Formula & Space group & Functional & Upper limit of the phonon spectrum [1/cm] \\
\hline
zinc indium nitride (Zn3In2N4) & R3m, #160 & ML-r2SCAN & 652 \\
TiPbO4 & Ibam & ML-r2SCAN & 770 \\
DyBiSeO6 & P-31c, #163 & ML-r2SCAN & 706 \\
AlDy2Sb3O10 & P31m, #157 & ML-r2SCAN & 805 \\
intermetallic SrYPb & Pnma, #62 & ML-r2SCAN & 153 \\
Al5La3O12 garnet & - & ML-r2SCAN & 800 \\
lithium nickel fluoride (Li2NiF4) & P4122, #91 & ML-r2SCAN+U & 595 \\
WBLa2 & P63/mmc, #194 & ML-r2SCAN & 551 \\
InSiS3 & P-31m & ML-r2SCAN+rVV10 & 585 \\
lithium yttrium antimonide (Li6YSb3) & R-3m, #166 & ML-r2SCAN+rVV10 & 404 \\
lead hafnium chloride (PbHfCl6) & C2, #5 & ML-r2SCAN+rVV10 & 334 \\
Ge3Sb8As4Se24 & Fddd & ML-r2SCAN+rVV10 & 277 \\
lutetium ruthenium oxide (Lu5Ru2O12) & C2/m, #12 & ML-r2SCAN & 771 \\
yttrium indium chloride (YIn3Cl12) & R-3c, #167 & ML-r2SCAN & 342 \\
zinc aluminum fluoride (ZnAlF5) & P212121, #19 & ML-r2SCAN & 751 \\
ordered Hf0.5Zr0.5O2 & P2/c, #13 & ML-r2SCAN+U & 784 \\
Ni2O4F & Cc, #9 & ML-r2SCAN+U & 1065 \\
intermetallic WRu3 & Pm-3m, #221 & ML-r2SCAN & 236 \\
AgLaW2O8 & C2/c & ML-r2SCAN & 935 \\
Mg6GeO8 & R3, #146 & ML-r2SCAN & 726 \\
TiLiAsO4 & Pnma, #62 & ML-r2SCAN+U & 864 \\
nickel rhenium oxide (NiRe2O8) & P213, #198 & ML-r2SCAN+U+rVV10 & 1088 \\
MgTeSeO7 & P21 & ML-r2SCAN+U & 953 \\
AlNbO4 & P21/c & ML-r2SCAN & 879 \\